Q: What does ML-DFT-r2SCAN give for PrNi4Au (F-43m)?
A: The energy of the lowest plasmon mode is 10.3 eV.

Task: estimate the ML-DFT-r2SCAN result for CaCrPt (#123).
Answer: energy of the lowest plasmon mode 10.7 eV

Q: What does ML-DFT-r2SCAN give for SrLa3Cu (Pm-3m)?
A: The energy of the lowest plasmon mode is 9.4 eV.

Q: What does ML-DFT-r2SCAN give for La2MgSn2Ge2 (#38)?
A: The energy of the lowest plasmon mode is 13.3 eV.

Task: estimate the ML-r²SCAN+rVV10 result for Ba2AlSe4 (#11).
Answer: energy of the lowest plasmon mode 2.5 eV

Task: estimate the ML-DFT-r2SCAN result for La4RhIr2 (C2/m).
Answer: energy of the lowest plasmon mode 11.1 eV

Q: What does ML-DFT-r2SCAN give for Ca2Pt3Sb4 (#139)?
A: The energy of the lowest plasmon mode is 14.0 eV.

Task: estimate the ML-DFT-r2SCAN result for Mg4Cu2Al (R-3m).
Answer: energy of the lowest plasmon mode 12.1 eV

Q: What does ML-DFT-r2SCAN give for Sc2Zn2Cu (#15)?
A: The energy of the lowest plasmon mode is 13.3 eV.

Q: What does ML-DFT-r2SCAN give for Sc2PdIn2 (#12)?
A: The energy of the lowest plasmon mode is 12.3 eV.

Task: estimate the ML-r²SCAN+rVV10 result for Bi2AsSe (#191).
Answer: energy of the lowest plasmon mode 8.5 eV

Q: What does ML-DFT-r2SCAN give for NbRhCu2 (#119)?
A: The energy of the lowest plasmon mode is 13.3 eV.